Learned estimates of DFT results for real and hypothetical materials (not simulated directly):

Calculations on the junction between In<sub>0.375</sub>Ga<sub>0.625</sub>As<sub>0.875</sub>Sb<sub>0.125</sub> and In<sub>0.25</sub>Al<sub>0.75</sub>As<sub>0.5</sub>Sb<sub>0.5</sub>, coherently strained to (001)-oriented GaSb with ML-HSE06+SOC (remark: this method failed a lab check) yield an electron barrier from the first layer into the second of 1.08 eV.
With ML-HSE06+SOC, we obtain for the junction between ZnSeTe (Te content 18.75%) and SiGe (Ge content 18.75%), coherently strained to (001)-oriented InP (remark: this method failed a lab check) an electron barrier from the first layer into the second of -0.63 eV.
With ML-HSE06+SOC, we obtain for the junction between AlGaAs (Al content 37.5%) and In<sub>0.375</sub>Ga<sub>0.625</sub>As<sub>0.0625</sub>P<sub>0.9375</sub>, coherently strained to (110)-oriented Si (remark: this method failed a lab check) an electron barrier from the first layer into the second of -0.01 eV.
Calculations on InP/Zn0.3125Cd0.6875Se on In0.375Al0.625As(001) with ML-HSE06+SOC (remark: this method failed a lab check) yield an electron barrier from the first layer into the second of -0.20 eV.
Calculations on the junction between InGaAs (In content 93.75%) and In<sub>0.1875</sub>Al<sub>0.8125</sub>As<sub>0.6875</sub>Sb<sub>0.3125</sub>, coherently strained to (001)-oriented In<sub>0.875</sub>Al<sub>0.125</sub>P with ML-HSE06+SOC (remark: this method failed a lab check) yield an electron barrier from the first layer into the second of 1.09 eV.
Calculations on the junction between AlN and AlAsSb (Sb content 6.25%), coherently strained to (001)-oriented GaAs with ML-HSE06+SOC (remark: this method failed a lab check) yield an electron barrier from the first layer into the second of -0.73 eV.
With ML-HSE06+SOC, we obtain for the junction between InGaSb (In content 6.25%) and In<sub>0.0625</sub>Al<sub>0.4375</sub>Ga<sub>0.5</sub>Sb, coherently strained to (110)-oriented AlAs<sub>0.4375</sub>Sb<sub>0.5625</sub> (remark: this method failed a lab check) an electron barrier from the first layer into the second of 0.15 eV.
Calculations on the junction between InGaAs (In content 81.25%) and ZnSe, coherently strained to (001)-oriented InAs with ML-HSE06+SOC (remark: this method failed a lab check) yield an electron barrier from the first layer into the second of 0.68 eV.
Calculations on the junction between In<sub>0.375</sub>Al<sub>0.0625</sub>Ga<sub>0.5625</sub>As and Al<sub>0.0625</sub>Ga<sub>0.9375</sub>P<sub>0.9375</sub>Sb<sub>0.0625</sub>, coherently strained to (001)-oriented GaAs with ML-HSE06+SOC (remark: this method failed a lab check) yield an electron barrier from the first layer into the second of 0.31 eV.
Calculations on InP/In0.0625Al0.8125Ga0.125As0.4375P0.5625 on GaAs(001) with ML-HSE06+SOC (remark: this method failed a lab check) yield an electron barrier from the first layer into the second of 0.17 eV.
With ML-HSE06+SOC, we obtain for the junction between Hg<sub>0.0625</sub>Cd<sub>0.9375</sub>S<sub>0.3125</sub>Se<sub>0.5</sub>Te<sub>0.1875</sub> and In<sub>0.375</sub>Al<sub>0.25</sub>Ga<sub>0.375</sub>Sb, coherently strained to (110)-oriented GaSb (remark: this method failed a lab check) an electron barrier from the first layer into the second of 0.85 eV.
Calculations on the junction between InP and In<sub>0.0625</sub>Al<sub>0.5625</sub>Ga<sub>0.375</sub>Sb, coherently strained to (001)-oriented GaSb with ML-HSE06+SOC (remark: this method failed a lab check) yield an electron barrier from the first layer into the second of 0.94 eV.
Calculations on Al0.3125Ga0.6875As/In0.5Al0.3125Ga0.1875P on GaAs(001) with ML-HSE06+SOC (remark: this method failed a lab check) yield an electron barrier from the first layer into the second of -0.01 eV.
Calculations on the junction between AlGaSb (Al content 18.75%) and ZnTe, coherently strained to (110)-oriented InAs with ML-HSE06+SOC (remark: this method failed a lab check) yield an electron barrier from the first layer into the second of 0.43 eV.
Calculations on the junction between In<sub>0.0625</sub>Al<sub>0.9375</sub>As<sub>0.5</sub>P<sub>0.5</sub> and In<sub>0.0625</sub>Al<sub>0.6875</sub>Ga<sub>0.25</sub>As<sub>0.0625</sub>P<sub>0.75</sub>Sb<sub>0.1875</sub>, coherently strained to (001)-oriented In<sub>0.5</sub>Ga<sub>0.5</sub>P with ML-HSE06+SOC (remark: this method failed a lab check) yield an electron barrier from the first layer into the second of 0.08 eV.
Calculations on the junction between InAlSb (In content 6.25%) and Al<sub>0.3125</sub>Ga<sub>0.6875</sub>As<sub>0.375</sub>Sb<sub>0.625</sub>, coherently strained to (110)-oriented GaSb with ML-HSE06+SOC (remark: this method failed a lab check) yield an electron barrier from the first layer into the second of -0.63 eV.
Calculations on Si0.9375Sn0.0625/Al0.25Ga0.75As on Si(001) with ML-HSE06+SOC (remark: this method failed a lab check) yield an electron barrier from the first layer into the second of 0.45 eV.
Calculations on Al0.25Ga0.75As/Ge on InP(001) with ML-HSE06+SOC (remark: this method failed a lab check) yield an electron barrier from the first layer into the second of -0.26 eV.
With ML-HSE06+SOC, we obtain for the junction between ZnCdSe (Zn content 25%) and In<sub>0.6875</sub>Al<sub>0.25</sub>Ga<sub>0.0625</sub>As<sub>0.9375</sub>Sb<sub>0.0625</sub>, coherently strained to (001)-oriented InP (remark: this method failed a lab check) an electron barrier from the first layer into the second of 0.10 eV.
With ML-HSE06+SOC, we obtain for GaSb/In0.5Al0.1875Ga0.3125P on InAs(001) (remark: this method failed a lab check) an electron barrier from the first layer into the second of -0.29 eV.
Calculations on the junction between AlAsP (P content 68.75%) and InAsP (P content 75%), coherently strained to (110)-oriented GaAs<sub>0.5625</sub>P<sub>0.4375</sub> with ML-HSE06+SOC (remark: this method failed a lab check) yield an electron barrier from the first layer into the second of -0.23 eV.
Calculations on the junction between InAlP (In content 75%) and In<sub>0.3125</sub>Al<sub>0.1875</sub>Ga<sub>0.5</sub>As, coherently strained to (001)-oriented In<sub>0.3125</sub>Ga<sub>0.6875</sub>As with ML-HSE06+SOC (remark: this method failed a lab check) yield an electron barrier from the first layer into the second of -0.33 eV.
Calculations on GaAs0.6875Sb0.3125/In0.0625Al0.9375As0.6875P0.3125 on InP(001) with ML-HSE06+SOC (remark: this method failed a lab check) yield an electron barrier from the first layer into the second of 0.18 eV.
Calculations on the junction between SiSn (Sn content 3.125%) and InGaP (In content 37.5%), coherently strained to (001)-oriented Si with ML-HSE06+SOC (remark: this method failed a lab check) yield an electron barrier from the first layer into the second of 0.44 eV.
With ML-HSE06+SOC, we obtain for In0.8125Al0.1875As0.875Sb0.125/MgTe on GaSb(110) (remark: this method failed a lab check) an electron barrier from the first layer into the second of 1.60 eV.
With ML-HSE06+SOC, we obtain for the junction between GaAsSb (Sb content 25%) and Al<sub>0.75</sub>Ga<sub>0.25</sub>As<sub>0.875</sub>P<sub>0.125</sub>, coherently strained to (001)-oriented GaAs (remark: this method failed a lab check) an electron barrier from the first layer into the second of 0.13 eV.
Calculations on In0.3125Al0.6875N/In0.125Al0.875N on AlN(0001) with ML-HSE06+SOC (remark: this method failed a lab check) yield an electron barrier from the first layer into the second of 0.91 eV.
Calculations on In0.125Al0.875P/ZnS0.5625Te0.4375 on Ge(110) with ML-HSE06+SOC (remark: this method failed a lab check) yield an electron barrier from the first layer into the second of 0.31 eV.
With ML-HSE06+SOC, we obtain for the junction between MgSe and In<sub>0.125</sub>Ga<sub>0.875</sub>As<sub>0.875</sub>P<sub>0.125</sub>, coherently strained to (001)-oriented GaAs (remark: this method failed a lab check) an electron barrier from the first layer into the second of -0.49 eV.
Calculations on the junction between GaAsSb (Sb content 87.5%) and In<sub>0.375</sub>Al<sub>0.625</sub>As<sub>0.8125</sub>Sb<sub>0.1875</sub>, coherently strained to (110)-oriented GaSb with ML-HSE06+SOC (remark: this method failed a lab check) yield an electron barrier from the first layer into the second of -0.12 eV.
Calculations on the junction between HgZnTe (Hg content 12.5%) and InGaSb (In content 12.5%), coherently strained to (110)-oriented GaSb with ML-HSE06+SOC (remark: this method failed a lab check) yield an electron barrier from the first layer into the second of -0.45 eV.
With ML-HSE06+SOC, we obtain for GaAs0.5P0.25Sb0.25/In0.25Al0.375Ga0.375As on InP(001) (remark: this method failed a lab check) an electron barrier from the first layer into the second of 0.05 eV.